Compound & Space group & Case & Method & Remark & Result \\
\hline
ordered SrTe$_{0.5}$Se$_{0.5}$ & P3m1, trigonal & - & ML-r2SCAN+rVV10 & - & electron m* (∥ c) 0.5 mₑ \\
NdAs7O19 & P1, triclinic & - & ML-HSE06 & 4f levels left out & predicted minimum direct band gap 4.3 eV \\
Cu$_6$Si & R$\bar{3}$, rhombohedral & - & ML-r2SCAN & - & hyperbolic window width 0.00 eV \\
Hf3TiAl8V4Co2 & Cmcm & - & ML-r2SCAN & - & reflectivity at 450 nm 50 % \\
Sc$_6$SnBi$_2$S$_3$ & C2/m, monoclinic & - & ML-r2SCAN & - & calculated density 5.7 g cm⁻³ \\
a-Nb$_9$Sb$_{27}$Te$_{20}$S$_{44}$ (at.%) & - & - & ML-r2SCAN+rVV10 & a learned potential made the glass & bond length (mean) 2.57 Å \\
CaNiZn$_2$ & P$\bar{4}$m2, tetragonal & - & ML-r2SCAN & probably metallic, and in good metals electrons carry most of the heat & theoretical minimum κ$_L$ 0.66 W/m·K \\
LaPt2C & Pbam & - & ML-r2SCAN & - & cohesive energy (E$_{coh}$) 6.5 eV/atom \\
CaRh$_2$Mn$_4$O$_{12}$ & C2, monoclinic & - & ML-r2SCAN+U+rVV10 & - & μ$_{0M}$ 0.48 T \\
Ca$_2$MnPt$_4$Ga$_3$ & P$\bar{4}$m2, tetragonal & - & ML-r2SCAN & - & speed of sound (longitudinal) 4.0 km s⁻¹ \\
ZnHfTeO$_6$ & P$\bar{3}$1c, trigonal & at 300 K & ML-r2SCAN & - & τ$_{median}$ of heat-conducting phonons 5 ps \\
Rb6U3GaGe4O21 & P1 & - & ML-HSE06 & - & optical index n 1.7 \\
Mo11Si5 & Pm-3m & - & ML-r2SCAN & - & bulk modulus 265 GPa \\
Al$_9$V$_2$MoRh$_{15}$ & P4mm, tetragonal & - & ML-r2SCAN & - & transverse sound velocity 3.3 km s⁻¹ \\
La$_2$Pd$_4$InAs$_3$ & P$\bar{4}$m2, tetragonal & - & ML-r2SCAN & - & imaginary part of the dielectric constant due to interband transitions at 0.5 eV 62 \\
CuIn$_3$P$_2$O$_2$ & P$\bar{4}$m2, tetragonal & O antisite on the P site & ML-DD-RSH-CAM & further charges may be stable & (1+/0) donor level below the conduction band 0.0 eV \\